formula  method  remark  conduction band offset ΔE<sub>c</sub> (positive if lower in the first layer) [eV]
interface of Ge<sub>0.71875</sub>Si<sub>0.28125</sub> with Ge<sub>0.84375</sub>Si<sub>0.15625</sub> (substrate: Si(001))  ML-HSE06 + spin-orbit coupling  this method failed a lab check  0.1
interface of AlSb<sub>0.5</sub>As<sub>0.5</sub> with In<sub>0.4375</sub>Al<sub>0.5</sub>Ga<sub>0.0625</sub>As (substrate: InP(001))  ML-HSE06 + spin-orbit coupling  this method failed a lab check  -0.4